# Learned estimates of DFT results for real and hypothetical materials

When the a-Zr0.9Si0.1O1.13Er0.28/GaN insulator-semiconductor interface is calculated with ML-r2SCAN with hybrid band edges (remark: a learned potential made the glass; this method failed a lab check; 4f levels left out), the conduction band discontinuity (Zr0.9Si0.1O1.13Er0.28 relative to GaN) is 1.02 eV. We ran ML-DD-RSH-CAM on Si on the Ga site in monoclinic Ga2SrO4 (P2_1/c) (remark: further charges may be stable) and found that its (+/0) CTL above the VBM is 6.62 eV. When YSc2Zn3 (P4/mmm) is calculated with ML-DFT-r2SCAN, the intrinsic resistivity at 300 K is 34.8 μΩ cm. When a H interstitial defect in cubic NbAg3S4 (P-43m) is calculated with ML-DFT-HSE06 (remark: further charges may be stable), the (+/0) CTL above the VBM is 1.26 eV. When triclinic Mo2HfS6 (P1) is calculated with ML-r2SCAN and r2SCAN+rVV10, the static relative permittivity is 13.3. When SmNiTl (P63/mmc) is calculated with ML-DFT-r2SCAN, the shear modulus is 26.7 GPa. We ran ML-DFT-r2SCAN on hexagonal ZrCa4P5(10-12) (P6_3/mmc) and found that its surface energy σ is 0.83 J/m2. We ran ML-DFT-r2SCAN on orthorhombic Pb3TiRb8O9 (Pbca) (remark: without LO-TO splitting) and found that its top zone-centre optical mode is 730 cm^-1. We ran ML-DFT-r2SCAN on one sulfur and one magnesium atom with their lattice sites swapped in cubic MgS (F-43m) (charge: 0) and found that its antisite pair formation energy (nearby sites) is 7.49 eV. When hexagonal NbSbS2 (P-6m2) is calculated with ML-DFT-HSE06, the predicted bandgap energy is 0.00 eV. When tetragonal Ga7BeAs3Se9S7(0 0 1) (I-4m2) (from the bulk band edges) is calculated with ML-DFT-HSE06, the E_vac − E_VBM is 6.11 eV. We ran ML-DFT-HSE06 on La on the Na site in monoclinic Na6Ge2S7 (C2/c) (remark: further charges may be stable) and found that its (+/0) CTL above the VBM is 2.41 eV.